# Surrogate-model predictions for known or invented materials

(001)-oriented VWTa$_{5}$N$_{5}$ surface in I4mm by ML-r2SCAN meta-GGA -> adsorption energy E$_{ads}$ of H at the r2SCAN level -0.4 eV
LuPO$_{4}$ (100) [I4$_{1}$/amd]/KNbO$_{3}$ (010) [Amm2] interface by ML-r2SCAN+rVV10 with HSE06 band edges -> hole barrier from LuPO$_{4}$ into KNbO$_{3}$ -0.4 eV
Co$_{3}$SbP$_{2}$ in Pnma, neutral Co monovacancy, Co-rich by ML-r2SCAN meta-GGA -> defect formation enthalpy ΔH$_{f}$ 1.0 eV
Ag$_{3}$K$_{3}$As$_{2}$ in R$\bar{3}$m, Ba on the K site, in the growth that favours it most by ML-r2SCAN+rVV10 with HSE06 band edges (remark: further charges may be stable) -> E$_{form}$ (E$_{F}$ at midgap) 0.4 eV
Sb$_{12}$Ge$_{22}$Se$_{60}$S$_{6}$ glass by ML-r2SCAN with HSE06's shift (remark: a learned potential made the glass; this method failed a lab check) -> predicted Tauc gap 1.7 eV
O$_{57}$H$_{32}$P$_{11}$ glass (2.325 g/cc) by ML-r2SCAN+rVV10 (remark: a learned potential made the glass) -> formation energy -1.6 eV atom⁻¹
Si$_{0.59}$Mg$_{0.35}$Y$_{0.06}$O$_{1.061}$N$_{0.373}$ glass by ML-r2SCAN+rVV10 (remark: a learned potential made the glass) -> density (d) 3.0 g/cm³
ScSb$_{15}$O$_{24}$ in Pm by ML-r2SCAN0 -> predicted energy band gap 4.5 eV
Fdd2 Sr3P4(010) on C2/c Ta2O5(100) by ML-r2SCAN+rVV10 with HSE06 band edges -> hole barrier from Sr$_{3}$P$_{4}$ into Ta$_{2}$O$_{5}$ 4.0 eV
PtGeS$_{4}$ in P2/m, S monovacancy, in the growth that favours it most by ML-r2SCAN+rVV10 with HSE06 band edges (remark: further charges may be stable) -> E$_{form}$ (E$_{F}$ at midgap) 1.7 eV
CdZnSe2 in Pna21, interstitial H by ML-DD-RSH-CAM (remark: further charges may be stable) -> (+/0) defect level above the top of the valence band 2.2 eV
C22H16O in P-1 by ML-r2SCAN+rVV10 -> formation energy 0.0 eV atom⁻¹
Al$_{6}$PaLi$_{5}$ in C2/m by ML-HSE06 hybrid DFT -> predicted energy band gap 0.0 eV
Ni in P6$_{3}$/mmc, dilute-limit Ru incorporation by ML-r2SCAN meta-GGA -> ΔH$_{sol}$ (elemental solute reference) 0.4 eV
(111)-oriented GaZn$_{2}$Pd$_{4}$Ti surface in P4/mmm by ML-r2SCAN meta-GGA -> surface energy σ 1.6 J m-2
BiAl2Sb in I-42d, (001)-oriented surface, from the bulk band edges by ML-HSE06 hybrid DFT -> ionisation energy 5.0 eV